At the ML-r2SCAN+rVV10 level, Ba4 Bi1 Fe2 O10 Sb1 [#62] shows a K0 of 96 GPa. At the ML-HSE06+D3 level, LuYMo3 [R3m] shows an estimated energy band gap of 0.0 eV. According to ML-r2SCAN+rVV10, Co(0001) on ThO2(110) (fluorite structure) (remark: this method failed a lab check) has a W_sep of 1.2 J m-2. At the ML-r²SCAN level, Cu15Si4Ge5 [Imma] shows an unscreened plasma frequency of 4.1 eV. According to ML-r2SCAN+rVV10, Cr1 Ge2 O7 [#147] has an estimated energy band gap of 1.7 eV. At the ML-r²SCAN level, Nb2 S3 [#148] shows a K0 of 92 GPa. According to ML-r2SCAN+rVV10, a neutral gold vacancy in Au4 Ga5 Li5 S20 Sn2 Tl4 [#14] (in the gold-rich limit) has an energy of formation of 0.9 eV. At the ML-r²SCAN level, O24 Sb1 Ta3 V6 [#146] shows a hole effective mass mh* of 8 mₑ.